Surrogate-model predictions for known or invented materials (not first-principles results):

[ML-r2SCAN] RbReO₃S in Pbam, No. 55: modulus of rigidity = 8.1 GPa
[ML-r2SCAN] Ti₁₅SnO₃₂ in P4̄m2, No. 115: modulus of rigidity = 56 GPa